C32H34N4O6 in P-1 was studied in ML-r2SCAN+rVV10, where its bulk modulus equals 13.9 GPa. Within ML-DFT (r2SCAN), SrAu4Sb in P21 is found to have a bulk modulus of 80 GPa. Hf4Al4V3Fe3 in P4/mmm was studied in ML-r2SCAN+rVV10, where its bulk modulus equals 127 GPa. InHf2Pt2 in P4/mbm was studied in ML-DFT (r2SCAN), where its bulk modulus equals 163 GPa. AgSn3 in Pm-3m was studied in ML-DFT (PBEsol), where its bulk modulus equals 62 GPa. LaNiNpF in P4/nmm was studied in ML-DFT (r2SCAN), where its bulk modulus equals 72 GPa. Ca2BaInTe4 in P2/m was studied in ML-r2SCAN+rVV10, where its bulk modulus equals 38.1 GPa. Within ML-DFT (r2SCAN), Si16BTe14N in P1 is found to have a bulk modulus of 21.8 GPa. Within ML-r2SCAN+rVV10, NaH2AsO4·H2O in P2_1/m is found to have a bulk modulus of 35.4 GPa. ZrSi2RuO8 in I-4m2 was studied in ML-DFT (r2SCAN), where its bulk modulus equals 234 GPa. Within ML-DFT (r2SCAN), AgCu3I4 in I-42m is found to have a bulk modulus of 40.6 GPa. Within ML-r2SCAN+rVV10, InRuO4 in P2_1/c is found to have a bulk modulus of 200 GPa. Within ML-DFT (r2SCAN), Sc2FeAs in Pmmn is found to have a bulk modulus of 85 GPa. Sr2BiInTe5 in Cmc21 was studied in ML-r2SCAN+rVV10, where its bulk modulus equals 33.5 GPa. Within ML-r2SCAN+rVV10, Y3ZrN2 in P-3m1 is found to have a bulk modulus of 97 GPa. Th2BSb in P6_3/mmc was studied in ML-DFT (r2SCAN), where its bulk modulus equals 84 GPa. Within ML-r2SCAN+rVV10, Ba14Sn3As12 in R3 is found to have a bulk modulus of 37.1 GPa. AuMo2CO2 in P-6m2 was studied in ML-DFT (r2SCAN), where its bulk modulus equals 213 GPa. Within ML-DFT (r2SCAN), La11AlGaSn12Rh6 in P-42m is found to have a bulk modulus of 73 GPa. Within ML-DFT (r2SCAN), BaCoF4 in Cmc21 is found to have a bulk modulus of 64 GPa. Sr2CaZn2 in P4/mbm was studied in ML-DFT (r2SCAN), where its bulk modulus equals 24.7 GPa. Within ML-r2SCAN+U, GaGeO3 in P1 is found to have a bulk modulus of 87 GPa. Hf3Cr3O8 in Cm was studied in ML-DFT (PBEsol), where its bulk modulus equals 167 GPa. Within ML-DFT (PBEsol), CaLaH3F2 in P-4m2 is found to have a bulk modulus of 73 GPa.